{"compound": "La5O2NS4", "space_group": "P-1, No. 2", "method": "ML-HSE06 hybrid DFT", "clamped-ion dielectric permittivity ε(∞)": 5.55}
{"compound": "Cu2TaRbTe2Se2", "space_group": "P4_2/m, No. 84", "method": "ML-HSE06, on the structure from r2SCAN+rVV10", "clamped-ion dielectric permittivity ε(∞)": 5.69}
{"compound": "SrLi2SiS4", "space_group": "Ibam, No. 72", "method": "ML-r2SCAN meta-GGA", "ion-clamped dielectric constant (r²SCAN)": 4.24}
{"compound": "TaO2H", "space_group": "Pmn2_1, No. 31", "method": "ML-HSE06, on the structure from r2SCAN+U", "clamped-ion dielectric permittivity ε(∞)": 5.00}
{"compound": "La2Te5O13", "space_group": "P-1", "method": "ML-r2SCAN meta-GGA", "ion-clamped dielectric constant (r²SCAN)": 4.26}
{"compound": "SrZn4Co4Se2O9", "space_group": "C2/c", "method": "ML-HSE06 hybrid DFT", "clamped-ion dielectric permittivity ε(∞)": 4.64}
{"compound": "GaZnAsS", "space_group": "P3m1, No. 156", "method": "ML-r2SCAN meta-GGA", "ion-clamped dielectric constant (r²SCAN)": 7.90}
{"compound": "Cd3Sm6Yb4Sr2Se10O10", "space_group": "C2/c, No. 15", "method": "ML-r2SCAN meta-GGA", "ion-clamped dielectric constant (r²SCAN)": 6.24}